Estimates, from a fitted model

# ML-estimated lattice constant a [ångströms]; ML-estimated thermal conductivity [W m⁻¹ K⁻¹]; ML-estimated volume per atom [Å³]; ML-estimated bulk modulus [gigapascals]
hexagonal HoCuGe (P6₃/mmc, #194) 4.227 9.2 18.59 90
SrCu3Si4O12 (Im-3) 8.62 3.99 10.51 150
cubic TiPPt (F4̄3m, #216) 5.907 4.63 14.57 200
tetragonal Ta₅Pt₃ (I4/mcm, #140) 5.724 8.9 16.75 270
rhombohedral EuIn₇Pb₃ (R3̄c, #167) 9.58 11.1 27.5 41
Sr3Be2Ge3H2O12 (P42/n) 9.49 2.02 12.22 90
tetragonal LaVI₃ (I4/mmm, #139) 7.92 0.75 34.4 24
tetragonal TeMo₂O₆ (P4₂/mnm, #136) 5.911 2.85 14.62 53